Neural-network predictions for possibly hypothetical materials (not first-principles results):

- CuZn(110) on Si3N4(10−10) (β-silicon nitride structure): ML-r²SCAN+rVV10 (remark: this method failed a lab check) effective work of adhesion min(W_sep, 2γ_metal) 1.94 J m-2
- Ti₂FeLaO₇ (P2₁/c): ML-r²SCAN+U E(VB) − E(VB−1) in the spin channel of the valence-band maximum 0.000 eV
- Ga₂V₄CN (P-3m1): ML-DFT (r2SCAN) N(EF) including spin-orbit coupling 0.574 per eV per atom
- RbBrCl (C2/m): ML-r²SCAN+rVV10 shifted to the HSE06 gap direct optical absorption onset E_onset at 1 μm⁻¹ 3.59 eV